Surrogate-model predictions

{"compound": "baddeleyite-type HfO2", "system": "O_i–Mg_Hf complex", "method": "estimated DFT-HSE06", "pairing energy (Mg_Hf[0] + O_i[+] -> (Mg_Hf-O_i)[+], energy cost of separating the pair) [eV]": 1.33}
{"compound": "quartz (SiO2)", "space_group": "P3_221", "system": "Na_i–F_O complex", "method": "ML-DFT-HSE06", "pairing energy (neutral defects, energy cost of separating the pair) [eV]": 4.2}
{"compound": "HfZrO4", "space_group": "Pc", "system": "Lu on Hf's site next to interstitial Hf, an ordered alloy", "method": "estimated DFT-HSE06", "pairing energy (Fermi energy at the conduction band edge, energy cost of separating the pair) [eV]": 0.05}
{"compound": "α-Al2O3", "system": "K_i–Fe_i complex", "method": "ML-predicted DFT-HSE06", "pairing energy (neutral defects, energy cost of separating the pair) [eV]": 0.74}
{"compound": "4H-SiC", "system": "C_i–Sb_C complex", "method": "estimated DFT-HSE06", "pairing energy (Sb_C[+] + C_i[2+] -> (Sb_C-C_i)[3+], energy cost of separating the pair) [eV]": -0.47}
{"compound": "wurtzite GaN", "space_group": "P6_3mc", "system": "Sb_Ga–Re_Ga complex", "method": "ML-estimated DFT-HSE06", "pairing energy (Re_Ga[+] + Sb_Ga[2+] -> (Re_Ga-Sb_Ga)[3+], energy cost of separating the pair) [eV]": -0.73}
{"compound": "m-ZrO2", "system": "Y_Zr–Cd_Zr complex", "method": "ML-estimated DFT-HSE06", "pairing energy (Cd_Zr[2−] + Y_Zr[−] -> (Cd_Zr-Y_Zr)[3−], energy cost of separating the pair) [eV]": -0.26}
{"compound": "diamond cubic Si", "space_group": "Fd-3m", "system": "Mn_i–As_Si complex", "method": "estimated DFT-HSE06", "pairing energy (Fermi energy at the conduction band edge, energy cost of separating the pair) [eV]": 0.36}
{"compound": "sinoite (Si2N2O)", "system": "P_N–Li_Si complex", "method": "ML-estimated DFT-HSE06", "pairing energy (Fermi energy at the valence band edge, energy cost of separating the pair) [eV]": 6.16}